Surrogate-model predictions

At the ML-estimated HSE06 level, the nearest-neighbour configuration of a single O interstitial and C substituting for O in α-Al2O3 (remark: shallow levels aren't counted) shows a transition level above valence band (+2/+1) of 3.01 eV. According to ML-estimated HSE06, the Cl_O-Cu_i pair in monoclinic ZrO2 (remark: shallow levels aren't counted) has a +4/+3 ionization level above the VBM of 0.49 eV. At the ML-predicted HSE06 level, a nearest-neighbor pair of interstitial Ni and Br substituting for As in zinc-blende GaAs shows a binding energy (attraction positive) for Br_As(+2) + Ni_i(0) → Br_As–Ni_i(+2) of 0.13 eV. According to ML-HSE06, the interstitial Cr atom, q = +2 in fluorite CaF2 has a migration barrier of 2.03 eV. According to surrogate HSE06, a complex of substitutional B on the Hf sublattice and Si replacing a Hf atom in monoclinic HfO2 (remark: shallow levels aren't counted) has a thermodynamic charge transition level (+1/0) from the valence band of 0.87 eV. At the estimated r2SCAN level, Ba_C bound to a nearest-neighbour C vacancy, q = +2 in 3C-SiC shows a long-range migration barrier of 5.93 eV. According to surrogate HSE06, the F_O substitutional defect and Ni at an interstitial site on neighbouring sites in wurtzite ZnO [P63mc] has a complex binding energy with E_F at the conduction band's bottom of 0.11 eV. According to ML-estimated HSE06, Mo at a site normally held by Ga and interstitial Co on neighbouring sites in β-Ga2O3 [C2/m] has a complex binding energy for total charge +1 of 0.12 eV. At the ML-HSE06 level, the nearest-neighbour pair of Na substituting for Ge and Hf occupying one Ge site in quartz-type GeO2 shows an association energy for Hf_Ge(0) + Na_Ge(0) → Hf_Ge–Na_Ge(0) of 0.99 eV. According to estimated HSE06, the Au_Si substitutional defect adjacent to Pt occupying one Si site in silicon has a binding energy (positive if they attract) (Au_Si(0) + Pt_Si(+1) → Au_Si–Pt_Si(+1)) of 1.4 eV. At the ML-estimated HSE06 level, Hf at a site normally held by W paired with P on the S sublattice at nearest-neighbour distance in bulk 2H-WS2 (remark: shallow levels aren't counted) shows a transition level above valence band (0/-1) of 0.35 eV. According to ML-HSE06, the interstitial Te atom [0] in Ge [Fd-3m] (diamond-cubic) has an energy barrier for diffusion (excluding formation) of 1.36 eV. According to estimated HSE06, a H atom at an interstitial site beside a Sc_In substitution in bixbyite In2O3 [Ia-3] has a binding energy (positive if they attract) (Sc_In(0) + H_i(+1) → Sc_In–H_i(+1)) of 0.17 eV. At the ML-predicted HSE06 level, a complex of a Be_i interstitial and interstitial chlorine in cubic BN shows a binding energy, neutral complex from neutral partners of 2.04 eV. At the ML-predicted HSE06 level, Y at a site normally held by Mo as a nearest neighbour of substitutional Re on the Mo site in bulk 2H-MoS2 shows a E_B (neutral) of 1.54 eV. At the ML-predicted HSE06 level, a nearest-neighbor pair of Cl in place of one N atom and C at a N site in wurtzite GaN shows a binding energy (positive if they attract) (between neutral defects) of 3.11 eV. At the ML-estimated HSE06 level, Sr at a site normally held by Zr next to an interstitial F atom in zircon, ZrSiO4 shows a binding energy of the -3 complex of -0.24 eV. According to ML-estimated r2SCAN, Ga_C–V_C pair, q = -1 in diamond has a migration energy of 8.97 eV. According to ML-predicted HSE06, a nearest-neighbor pair of a vacant N site and Ta on the Al site in wurtzite AlN has a Fermi-level-dependent binding energy at the conduction band's bottom of 3.32 eV. At the ML-estimated HSE06 level, the Cd_Hf substitutional defect directly beside Be substituting for Zr in HfZrO4 [Pc] (an ordered alloy) (remark: shallow levels aren't counted) shows a thermodynamic charge transition level (-1/-2) from the valence band of 1.46 eV. According to ML-hybrid DFT (HSE06), vanadium migration by the interstitial mechanism in InP [F-43m] (zinc-blende, charge +1) has a migration barrier of 1.01 eV. At the surrogate HSE06 level, Ge migration by the vacancy mechanism in SnO2 [P42/mnm] (rutile, on Sn's site, paired with a vacancy of Sn, charge -4) shows a migration barrier of 2.3 eV. According to estimated HSE06, P at a site normally held by Ge immediately neighbouring N substituting for Ge in zinc-blende SiGe [F-43m] (an ordered alloy) (remark: shallow levels aren't counted) has a thermodynamic +2/+1 level above the valence band of 0 eV. At the ML-HSE06 level, the Cu_i-Na_i complex in rutile (TiO2) shows a neutral-state association energy of 0.08 eV. According to surrogate HSE06, the nearest-neighbour pair of Re occupying one Ga site and an extra O atom between lattice sites in zinc-blende GaSb has a stabilization energy of the pair in Re_Ga(0) + O_i(0) → Re_Ga–O_i(0) of 0.27 eV. At the ML-estimated HSE06 level, a complex of La substituting for Hf and a single Sr atom replacing Si at nearest-neighbour separation in hafnon, HfSiO4 (remark: shallow levels aren't counted) shows a ε(-2/-3) measured down from the conduction band edge of 4.56 eV. According to estimated r2SCAN, Ga_int [+3] in LaAlO3 [R-3c] (rhombohedral) has a kinetic barrier to long-range diffusion of 0.9 eV. According to estimated HSE06, Be on Zn's site next to P on O's site in InGaZnO4 [P2/m] (an ordered alloy) has a binding energy of the pair in charge state +1 of 0.68 eV. At the ML-predicted HSE06 level, a Cl atom occupying an O site paired with a V_O vacancy in wurtzite BeO (remark: shallow levels aren't counted) shows a 0/-1 level, VBM-referenced of 7.21 eV. At the ML-estimated HSE06 level, Cr interstitial [+1] in bulk 2H-WSe2 shows a migration enthalpy of 0.89 eV. According to ML-HSE06, silicon replacing an oxygen atom beside silver at a strontium site in tetragonal SrTiO3 [I4/mcm] has a binding energy (positive if they attract) (Ag_Sr(-1) + Si_O(+4) → Ag_Sr–Si_O(+3)) of 1.46 eV. At the ML-HSE06 level, interstitial Sn diffusion in YOF [R-3m] (rhombohedral, charge +2) shows an activation energy for migration of 1.87 eV.